Compound  Space group  Theory  Remark  Result
orthorhombic Al2Fe3Zr(201) surface  Cmmm  ML-r2SCAN  -  surface energy 1.92 J m⁻²
Ru(10-11) contact to arsenene monolayer  -  ML-r2SCAN+rVV10 with HSE06 band edges  this method failed a lab check  φ_Bn 0.92 eV
BaNi2AsP  I4mm  ML-r2SCAN  -  predicted energy gap 0.00 eV
Al2O3 with a PdLa overlayer  -  ML-r2SCAN  a learned potential made the glass  W_sep (unrelaxed) 2.47 J m⁻²
Y3Au2 on Si(110)  -  ML-r2SCAN with HSE06 band edges  this method failed a lab check  φ_Bn 0.38 eV
orthorhombic Co2LiLa2  Immm  ML-r2SCAN  -  predicted energy gap 0.00 eV
junction between AlxGa1−xAs (x = 0.5) and GaAs1−xPx (x = 0.375) grown on GaAs(001)  -  ML-HSE06+SOC  this method failed a lab check  conduction band offset (GaAs0.625P0.375 relative to Al0.5Ga0.5As) -0.15 eV
amorphous SiO2/HfO2 with an oxide layer of 50% La and 50% Tm  -  ML-r2SCAN  a learned potential made the glass; this method failed a lab check; the HfO2 is largely crystalline  threshold voltage shift -0.456 V